Output of a DFT surrogate for materials that may not exist (not calculations)

Calculations on the TaSe2–GaTe monolayer interface with ML-r²SCAN+rVV10 with HSE06 band edges (remark: this method failed a lab check) yield an electron barrier height of 1.66 eV.
With ML-r²SCAN+rVV10 with HSE06 band edges, we obtain for the Ru(0001)–PtSe2 monolayer interface (remark: this method failed a lab check) an electron barrier height of 1.13 eV.
Calculations on the Al(110)–α-In2Se3 monolayer (tetrahedral In down) interface with ML-r²SCAN+rVV10 with HSE06 band edges (remark: this method failed a lab check) yield an electron barrier height of 0.15 eV.
Calculations on the CuZn(110)–GeS monolayer interface with ML-r²SCAN+rVV10 with HSE06 band edges (remark: this method failed a lab check) yield an electron barrier height of 1.07 eV.
With ML-r²SCAN+rVV10 with HSE06 band edges, we obtain for the TaN(100)–BiOI monolayer interface (remark: this method failed a lab check) an electron barrier height of -0.80 eV.
Calculations on the Bi(01-12)–InSe monolayer interface with ML-r²SCAN+rVV10 with HSE06 band edges (remark: this method failed a lab check) yield an electron barrier height of 0.22 eV.
With ML-r²SCAN+rVV10 with HSE06 band edges, we obtain for the Mo(110)–SnO monolayer interface (remark: this method failed a lab check) an electron barrier height of 1.77 eV.
With ML-r²SCAN+rVV10 with HSE06 band edges, we obtain for the Pt(100)–MoS2 monolayer interface (remark: this method failed a lab check) an electron barrier height of 0.91 eV.
Calculations on the Rh(100)–TiS3 monolayer interface with ML-r²SCAN+rVV10 with HSE06 band edges (remark: this method failed a lab check) yield an electron barrier height of 0.12 eV.
With ML-r²SCAN+rVV10 with HSE06 band edges, we obtain for the HfN(100)–ZrS3 monolayer interface (remark: this method failed a lab check) an electron barrier height of 0.14 eV.
With ML-r²SCAN+rVV10 with HSE06 band edges, we obtain for the Nb(110)–WS2 monolayer interface (remark: this method failed a lab check) an electron barrier height of 0.78 eV.
With ML-r²SCAN+rVV10 with HSE06 band edges, we obtain for the IrO2(110)–WSSe monolayer (S side down) interface (remark: this method failed a lab check) an electron barrier height of 1.41 eV.
Calculations on the TiN(100)–MoS2 monolayer interface with ML-r²SCAN+rVV10 with HSE06 band edges (remark: this method failed a lab check) yield an electron barrier height of 0.13 eV.
With ML-r²SCAN+rVV10 with HSE06 band edges, we obtain for the Rh(111)–MoSi2N4 monolayer interface (remark: this method failed a lab check) an electron barrier height of 0.72 eV.
With ML-r²SCAN+rVV10 with HSE06 band edges, we obtain for the Zn(10-10)–GaS monolayer interface (remark: this method failed a lab check) an electron barrier height of 0.74 eV.
Calculations on the AuAl2(111)–GaTe monolayer interface with ML-r²SCAN+rVV10 with HSE06 band edges (remark: this method failed a lab check) yield an electron barrier height of 0.56 eV.
Calculations on the ZrN(100)–PtTe2 monolayer interface with ML-r²SCAN+rVV10 with HSE06 band edges (remark: this method failed a lab check) yield an electron barrier height of 0.60 eV.
Calculations on the Ti(0001)–InSe monolayer interface with ML-r²SCAN+rVV10 with HSE06 band edges (remark: this method failed a lab check) yield an electron barrier height of 0.99 eV.
With ML-r²SCAN+rVV10 with HSE06 band edges, we obtain for the NiSi2(110)–α-In2Se3 monolayer (tetrahedral In down) interface (remark: this method failed a lab check) an electron barrier height of 0.57 eV.
With ML-r²SCAN+rVV10 with HSE06 band edges, we obtain for the Ag(100)–antimonene monolayer interface (remark: this method failed a lab check) an electron barrier height of 0.64 eV.
Calculations on the Ta(111)–GaS monolayer interface with ML-r²SCAN+rVV10 with HSE06 band edges (remark: this method failed a lab check) yield an electron barrier height of 1.70 eV.
Calculations on the TiN(110)–SnS monolayer interface with ML-r²SCAN+rVV10 with HSE06 band edges (remark: this method failed a lab check) yield an electron barrier height of 1.05 eV.
With ML-r²SCAN+rVV10 with HSE06 band edges, we obtain for the graphite–PdSe2 monolayer interface (remark: this method failed a lab check) an electron barrier height of 0.99 eV.
With ML-r²SCAN+rVV10 with HSE06 band edges, we obtain for monolayer ZrNCl on Re(0001) (remark: this method failed a lab check) an electron barrier height of 0.08 eV.